Output of a DFT surrogate (not calculations)

We ran ML-r2SCAN meta-GGA on LaMg5MnNb2Ru in P4/mmm and found that its energy of formation is 0.00 eV per atom.
We ran ML-r2SCAN meta-GGA on crystalline PtW on amorphous ZrO2 (remark: a learned potential made the glass) and found that its unrelaxed work of separation is 3.04 J/m².
We ran ML-r2SCAN+rVV10 with HSE06 band edges on Os(0001) on CaO(001) (rock salt structure) and found that its electron barrier is 3.05 eV.
We ran ML-r2SCAN meta-GGA on a (110) slab of tetragonal Gd2Cu2Tl in P4/mbm, #127 and found that its surface energy is 1.23 J/m².
When a neutral vacancy on the gallium sublattice in hexagonal Hf5GaP3 in P6_3/mcm, #193 (Ga-rich conditions) is calculated with ML-r2SCAN meta-GGA, the defect formation energy is 1.40 eV.
We ran ML-r2SCAN+rVV10 on Al (110) deposited on Sr4As2O (001) (remark: this method failed a lab check) and found that its work of separation is 0.94 J/m².
We ran ML-r2SCAN+rVV10 on bilayer TeBr2 (remark: this method failed a lab check) and found that its work of separation is 0.215 J/m².
When Sr6Sn3Sb3As4P in P21/c is calculated with ML-r2SCAN+rVV10, the mean electron mass is 0.32 electron masses.